Estimates only: a machine-learned model predicted what each named method would give, and no value below is a calculation or measurement. Some random noise has been added.

Note on substitutional Sn on the Si site at the plane of contact between CuGa2 and Si(111) (remark: an idealized interface): solute segregation energy (energy with the dopant at its preferred interface site less that with it in the semiconductor) with ML-r2SCAN is -0.5 eV.
For a system consisting of the a-Zr0.9Al0.1O1.95/Si(100) interface with an extra H atom between lattice sites (remark: an idealized interface; a learned potential made the glass), the ML-r2SCAN interface segregation energy (lowest-energy interface site minus semiconductor bulk site) is -0.95 eV.
Method: ML-r2SCAN; property: best-site segregation energy (interface minus semiconductor interior); structure: the Bi_Si substitutional defect at the SiGe(100) face beneath a layer of a-Ti0.6Zn0.4O1.6 (remark: an idealized interface; a learned potential made the glass); value: -0.55 eV.
When Be on the Si sublattice in the interfacial region of Ni2Si (Co2Si type)/SiGe(110) (remark: an idealized interface) is treated with ML-r2SCAN, the segregation energy (energy change on moving the dopant from inside the semiconductor to its most stable interface site) is -1.2 eV.
Within ML-r2SCAN, the best-site segregation energy for Sn on the Si sublattice at the interface that Si(110) forms with ScGa3 (remark: an idealized interface) comes to about -0.8 eV.
The ML-r2SCAN functional places the segregation energy (dopant energy at the best interface site minus that inside the semiconductor) for substitutional Al located at the Si(110)/Hf2Au boundary (remark: an idealized interface) at -1.0 eV.
The segregation energy for Se on a host lattice site where ZrNi2Ga (relaxed from COD 1522464) meets Ge(110) (remark: an idealized interface), according to ML-r2SCAN, is -3.2 eV.
Method: ML-r2SCAN; property: segregation energy (best interface site versus semiconductor bulk, negative values favour pile-up); structure: a-Al2Hf2O7 on Si(100) with Sc at an interstitial site at the interface (remark: an idealized interface; a learned potential made the glass); value: -3.5 eV.
Question: For interstitial Sc at the NiGa/Ge(100) interface (remark: an idealized interface), what is the interface segregation energy (lowest-energy interface site minus semiconductor bulk site) in ML-r2SCAN? Answer: -2.36 eV.
Note that the ML-r2SCAN interface segregation energy for Mg on the Si sublattice located at the Si(100)/Ta2Co (relaxed from COD 1524529) boundary (remark: an idealized interface) is about -2.7 eV.
The solute segregation energy (energy with the dopant at its preferred interface site less that with it in the semiconductor) that ML-r2SCAN assigns to an interstitial Ti atom at the buried interface of a-TaYO4-covered Si(100) (remark: an idealized interface; a learned potential made the glass) is -0.3 eV.
[ML-r2SCAN] The dopant segregation energy (positive if the dopant prefers the semiconductor interior to every interface site) for Zn occupying one Si site in the interfacial region of a-Si0.9Ge0.1O2/Si(100) (remark: an idealized interface; a learned potential made the glass) is -1.0 eV.
For the segregation energy (negative when the best interface site is more stable than a site inside the semiconductor) of Bi occupying one Si site located at the Si(100)/TiB (relaxed from COD 9008946) boundary (remark: an idealized interface), ML-r2SCAN yields -0.94 eV.
With the ML-r2SCAN functional, the segregation energy for an interstitial Fe atom at the interface of Si(100) with an overlayer of a-SnO2 (remark: an idealized interface; a learned potential made the glass) works out to about -0.07 eV.
The segregation energy (negative when the best interface site is more stable than a site inside the semiconductor) obtained with ML-r2SCAN for the Rh/Ge(110) heterointerface hosting one C atom in an interstitial position (remark: an idealized interface) is -1.8 eV.
The ML-r2SCAN solute segregation energy (energy with the dopant at its preferred interface site less that with it in the semiconductor) for the In_Si substitutional defect at the interface of SiGe(100) with an overlayer of WSi2 (remark: an idealized interface) is -0.70 eV.
In the case of the Ni_i defect at the plane of contact between CoSi2 and Ge(110) (remark: an idealized interface), the minimum segregation energy (interface minus semiconductor interior, at the most favourable site) from ML-r2SCAN is -1.4 eV.
